Machine-learning estimates, not calculations

surrogate r2SCAN+rVV10 run on I4/mmm Pr2O2Te(103) on Pm-3m SrTiO3(100) finished: W_sep = 1.4 J m⁻²
surrogate r2SCAN+rVV10 run on HfO₂ (100) (P4₂/nmc)/LuNiSb (110) (F-43m) interface finished: W_sep = 2.09 J m⁻²
surrogate r2SCAN+rVV10 run on IrGe₄ (0001) (P3₁21)/HfO₂ (101) (P4₂/nmc) interface (remark: this method failed a lab check: work of separation) finished: W_sep = 1.14 J m⁻²
surrogate r2SCAN+rVV10 run on Cu(111) on ZrO2(210) (polar orthorhombic hafnia structure) (remark: this method failed a lab check: a work of adhesion's change between two substrates) finished: W_sep = 1.12 J m⁻²
surrogate r2SCAN+rVV10 run on KSmS₂ (10-14) (R-3m)/Ga₂O₃ (100) (C2/m) interface finished: W_sep = 0.52 J m⁻²
surrogate r2SCAN+rVV10 run on Pm-3m YPt3(100) on Fd-3m LaRu2(100) finished: W_sep = 3.98 J m⁻²
surrogate r2SCAN+rVV10 run on Pb (111) on top of Si-terminated W₅Si₃ (110) (W5Si3 structure) (remark: this method has passed no lab check, and failed one on pairs that react) finished: W_sep = 1.15 J m⁻²
surrogate r2SCAN+rVV10 run on Er (0001) (P6₃/mmc)/LiTaO₃ (11-20) (R3c) interface (remark: this method failed a lab check: work of separation) finished: W_sep = 2.47 J m⁻²
surrogate r2SCAN+rVV10 run on NbSe₂ (0001) (P6₃/mmc)/CaAg (010) (Cmcm) interface finished: W_sep = 1.89 J m⁻²
surrogate r2SCAN+rVV10 run on Fe (100) (Im-3m)/LaMg₃ (100) (Fm-3m) interface finished: W_sep = 2.67 J m⁻²
surrogate r2SCAN+rVV10 run on Sc₂O₂S (0001) (P6₃/mmc)/Pr₂O₂Te (101) (I4/mmm) interface finished: W_sep = 0.51 J m⁻²
surrogate r2SCAN+rVV10 run on R-3m PtTe(0001) on R-3m La2GeI2(0001) (remark: this method failed a lab check: work of separation) finished: W_sep = 0.24 J m⁻²
surrogate r2SCAN+rVV10 run on ZrRu (110) (Pm-3m)/LaTaO₄ (001) (P2₁/c) interface (remark: this method failed a lab check: work of separation) finished: W_sep = 1.63 J m⁻²
surrogate r2SCAN+rVV10 run on TaS₃ (10-2) (P2₁/m)/ZrN (100) (Fm-3m) interface finished: W_sep = 1.28 J m⁻²
surrogate r2SCAN+rVV10 run on F-43m NiMnSb(111) on P4/mmm CoPt(001) finished: W_sep = 4.07 J m⁻²
surrogate r2SCAN+rVV10 run on V₃B₂ (110) (P4/mbm)/Sc₂Te₃ (001) (Fddd) interface (remark: this method failed a lab check: work of separation) finished: W_sep = 2.19 J m⁻²
surrogate r2SCAN+rVV10 run on Pa (110) (I4/mmm)/KLaO₂ (0001) (R-3m) interface (remark: this method failed a lab check: work of separation) finished: W_sep = 1.45 J m⁻²
surrogate r2SCAN+rVV10 run on Cr₅B₃ (101) (I4/mcm)/FeAl₆ (001) (Cmcm) interface finished: W_sep = 4.46 J m⁻²
surrogate r2SCAN+rVV10 run on YZn (100) (Pm-3m)/LaSn₃ (111) (Pm-3m) interface finished: W_sep = 2.19 J m⁻²
surrogate r2SCAN+rVV10 run on ZrRu (100) (Pm-3m)/SrO₂ (001) (I4/mmm) interface (remark: this method failed a lab check: work of separation) finished: W_sep = 7.46 J m⁻²
surrogate r2SCAN+rVV10 run on Pnma ZrGe(010) on P63/mmc Ru(10-10) finished: W_sep = 4.15 J m⁻²
surrogate r2SCAN+rVV10 run on MoSe₂ (0001) (P6₃/mmc)/Ag₂BaS₂ (0001) (P-3m1) interface finished: W_sep = 0.5 J m⁻²
surrogate r2SCAN+rVV10 run on Pm-3m NiAl(110) on Cmcm InVO4(010) (remark: this method failed a lab check: work of separation) finished: W_sep = 1.35 J m⁻²
surrogate r2SCAN+rVV10 run on LaCuO₃ (10-14) (R-3c)/Pt (100) (Fm-3m) interface finished: W_sep = 2.37 J m⁻²